Neural-network predictions for materials that may not exist (not first-principles results):

When P-3m1 La2O3(0001) on P4/nmm SnO(001) is calculated with ML-r²SCAN+rVV10 with HSE06 band edges, the conduction-band edge of La2O3 above that of SnO is 3.0 eV.
When cubic BaSnO3(110) covered by tetragonal ZrO2(100), lattice match 2 is calculated with ML-r²SCAN+rVV10 with HSE06 band edges, the conduction-band edge of ZrO2 above that of BaSnO3 is 3.2 eV.
When tetragonal ZrO2(001) covered by rhombohedral CaGa2As2(11-20) is calculated with ML-r²SCAN+rVV10 with HSE06 band edges, the conduction-band edge of CaGa2As2 above that of ZrO2 is 0.0 eV.
When orthorhombic GeAsSe(001) covered by hexagonal GaN(11-20) is calculated with ML-r²SCAN+rVV10 with HSE06 band edges, the conduction-band edge of GaN above that of GeAsSe is 1.0 eV.
We ran ML-r²SCAN+rVV10 with HSE06 band edges on P42/nmc Zn3P2(100) on P4mm BaTiO3(100) and found that its conduction-band edge of Zn3P2 above that of BaTiO3 is 0.9 eV.
We ran ML-r²SCAN+rVV10 with HSE06 band edges on hexagonal CdSe(10-10) covered by cubic Cu3TaSe4(110), lattice match 2 and found that its conduction-band edge of Cu3TaSe4 above that of CdSe is 1.5 eV.
When P4/nmm PrOI(001) on I-42m Cu2HgGeS4(001) is calculated with ML-r²SCAN+rVV10 with HSE06 band edges (remark: 4f levels left out), the conduction-band edge of PrOI above that of Cu2HgGeS4 is 1.7 eV.
We ran ML-r²SCAN+rVV10 with HSE06 band edges on rhombohedral Bi2GeTe4(0001) covered by antifluorite Li2O(111) and found that its conduction-band edge of Li2O above that of Bi2GeTe4 is 5.7 eV.
When C2/c LaNbO4(22-1) on I-42d AgGaS2(101) is calculated with ML-r²SCAN+rVV10 with HSE06 band edges, the conduction-band edge of LaNbO4 above that of AgGaS2 is 0.7 eV.
When trigonal CaMg2N2(10-11) covered by wurtzite-derived Zn2PN3(100) is calculated with ML-r²SCAN+rVV10 with HSE06 band edges, the conduction-band edge of Zn2PN3 above that of CaMg2N2 is 0.2 eV.
We ran ML-r²SCAN+rVV10 with HSE06 band edges on hexagonal AlN(10-10) covered by cubic KBr(100) and found that its conduction-band edge of KBr above that of AlN is -1.3 eV.
When NiP2O6(010) [Pmna] covered by SiC(110) [F-43m], lattice match 2 is calculated with ML-r²SCAN+rVV10 with HSE06 band edges, the conduction-band edge of SiC above that of NiP2O6 is -1.4 eV.